Estimated by a model fitted to DFT

ML-predicted HSE06 gives a complex of Ti replacing a Si atom and a H atom at an interstitial site in orthorhombic Si2N2O a complex binding energy, Ti_Si(0) + H_i(-1) → Ti_Si–H_i(-1) of 1.12 eV. ML-predicted HSE06 predicts that the W_Ga-Y_Ga pair in wurtzite GaN has a binding energy (positive if they attract) (W_Ga(0) + Y_Ga(0) → W_Ga–Y_Ga(0)) of 0.22 eV. surrogate HSE06 predicts that the Na_Ga-Ga_i pair in beta-Ga2O3 has a defect-pair binding energy for Na_Ga(0) + Ga_i(+3) → Na_Ga–Ga_i(+3) of 1.72 eV. ML-estimated HSE06 gives the Fe_Hf-Nb_Hf complex in m-HfO2 an association energy for Fe_Hf(-1) + Nb_Hf(+1) → Fe_Hf–Nb_Hf(0) of 0.3 eV. ML-estimated HSE06 gives a single Li interstitial next to one Fe atom in an interstitial position in θ-Al2O3 in C2/m a binding energy of the pair in charge state +2 of -0.43 eV. ML-predicted HSE06 gives the Cu interstitial immediately neighbouring the Cu interstitial in diamond cubic Si in Fd-3m a binding energy associated with Cu_i(+1) + Cu_i(+1) → Cu_i–Cu_i(+2) of -0.21 eV. ML-HSE06 predicts that substitutional F on the O sublattice next to a Nb_Si substitution in HfSiO4 in I41/amd has a binding energy for all-neutral constituents of 1.93 eV. ML-predicted HSE06 predicts that the Ca_Al-Sn_Al pair in w-AlN has a binding energy at E_F = the valence band's top of -0.2 eV. ML-estimated HSE06 gives La substituting for Zn in the first coordination shell of interstitial Li in wurtzite ZnO a binding energy (positive if they attract) (between neutral defects) of -0.37 eV. surrogate HSE06 predicts that a complex of substitutional carbon on the zinc sublattice and a zinc interstitial in zinc-blende ZnSe has a binding energy of the complex formed via C_Zn(-1) + Zn_i(0) → C_Zn–Zn_i(-1) of 2.97 eV. ML-estimated HSE06 predicts that Mg on Sr's site next to Te on O's site in tetragonal SrTiO3 has a binding energy of the +4 complex of 0.96 eV. surrogate HSE06 gives the Ga_Si-Li_i pair in 4H-SiC a binding energy evaluated at the valence band's top of 0.55 eV. ML-HSE06 gives a nearest-neighbor pair of phosphorus on the boron site and aluminum on the boron site in c-BN a binding energy (positive if they attract) (between neutral defects) of 0.38 eV. estimated HSE06 predicts that Lu in place of one Y atom paired with substitutional Si on the Y sublattice in bixbyite Y2O3 has a binding energy with the Fermi level at the conduction band's bottom of 0.16 eV. ML-HSE06 predicts that Be on In's site next to interstitial Cl in zinc-blende InP has a binding energy (positive if they attract) (Fermi level at the conduction band's bottom) of 0 eV. estimated HSE06 predicts that a complex of arsenic in place of one sulfur atom and phosphorus at a zinc site in zinc-blende ZnS has a neutral complex dissociation energy of 2.7 eV. ML-estimated HSE06 predicts that the N_O-N_i complex in α-quartz SiO2 in P3221 has a binding energy with the Fermi level at the valence band's top of 1.46 eV. estimated HSE06 gives the In_Sc-La_Sc pair in C-type Sc2O3 an energy lowering upon pairing, In_Sc(0) + La_Sc(0) → In_Sc–La_Sc(0) of 0.11 eV. ML-predicted HSE06 gives the nearest-neighbour configuration of the Ti-on-Sn substitution and a single Al atom replacing Sn in rutile SnO2 an equilibrium binding energy at mid-gap of 0.04 eV. ML-HSE06 gives Mg on the Mo sublattice adjacent to Cl occupying one S site in 2H-MoS2 a binding energy, neutral complex from neutral partners of 2.02 eV. estimated HSE06 gives the Ti_C substitutional defect with the F-on-C substitution as its nearest neighbour in diamond (C) a binding energy (positive if they attract) (F_C(+1) + Ti_C(0) → F_C–Ti_C(+1)) of 3.6 eV. ML-estimated HSE06 predicts that substitutional Li on the Ca site directly beside N on the F sublattice in α-CaF2 has a neutral-state association energy of 3.19 eV. estimated HSE06 gives substitutional Ge on the Si site directly beside the Re_Si substitutional defect in β-Si3N4 a binding energy of the -1 complex of 0.09 eV. ML-predicted HSE06 gives substitutional Sr on the Ga site and substitutional O on the P site on neighbouring sites in zinc-blende GaP in F-43m a fixed-charge binding energy for O_P(+1) + Sr_Ga(-1) → O_P–Sr_Ga(0) of 1.84 eV.